amorphous Co79Zr21 by ML-r²SCAN (remark: a learned potential made the glass) -> density 8.3 g/cm^3
amorphous Hf0.68Nb0.32O2.16 by ML-r2SCAN+rVV10 (remark: a learned potential made the glass) -> density 7.7 g/cm^3
amorphous W0.49Al0.27Ti0.24 by ML-r²SCAN (remark: a learned potential made the glass) -> density 11.2 g/cm^3
amorphous Hf54La19Zr15Al12 oxide by ML-r2SCAN+rVV10 (remark: a learned potential made the glass) -> density 7.6 g/cm^3
amorphous B0.44Co0.43Ni0.13 by ML-r²SCAN (remark: a learned potential made the glass) -> density 7.5 g/cm^3
amorphous Al65B31Mg4 oxide by ML-r2SCAN+rVV10 (remark: a learned potential made the glass) -> density 2.8 g/cm^3
amorphous Ga49Ti32Co19 by ML-r²SCAN (remark: a learned potential made the glass) -> density 6.6 g/cm^3
amorphous tungsten aluminum oxynitride (W0.74Al0.26O1.278N0.888) by ML-r2SCAN+rVV10 (remark: a learned potential made the glass) -> density 7.0 g/cm^3
a-TiO₂–Bi₂O₃–GeO₂–SiO₂ (50.9 mol% TiO₂, 18.3 mol% Bi₂O₃, 17.8 mol% GeO₂, 13 mol% SiO₂) by ML-r2SCAN+rVV10 (remark: a learned potential made the glass) -> density 5.5 g/cm^3
a-Ge₀.₈₅Sc₀.₁₅O₀.₈₃N₀.₇₃ by ML-r2SCAN+rVV10 (remark: a learned potential made the glass) -> density 4.5 g/cm^3
amorphous Y0.65Si0.19Ta0.16 by ML-r²SCAN (remark: a learned potential made the glass) -> density 5.8 g/cm^3
amorphous Hf0.72La0.21Zr0.07O1.9 by ML-r2SCAN+rVV10 (remark: a learned potential made the glass) -> density 8.4 g/cm^3